However they are worded, all statements below give machine-learned estimates of the named method's results, not calculations or measurements. Some random noise has been added.

We consider 1L-MoTe2 with the Li adatom sitting right next to Ru occupying one Te site, for which the estimated HSE06 binding energy (neutral pair relative to its separate neutral parts, positive if bound) is about 1.48 eV.
For the E_bind for neutral defects (positive if bound) of the Be_{Si}–Sᵢ center in 4H-SiC, estimated HSE06 yields 4.01 eV.
Note on sulfur at the nitrogen position neighboring fluorine at an interstitial site in GaN (gallium nitride): binding energy (positive if they attract) (between neutral defects) with estimated HSE06 is 2.9 eV.
The estimated HSE06 value of the binding energy for neutral defects (isolated defects minus complex) for the Co_Ga–Liᵢ pair in indium gallium zinc oxide (P2/m, ordered alloy phase) is 1.3 eV.
For the Co(Sr)–Ru(i) complex in antiferrodistortive strontium titanium trioxide, the estimated HSE06 E_b (energy released on pairing) for neutral defects is about 2.72 eV.
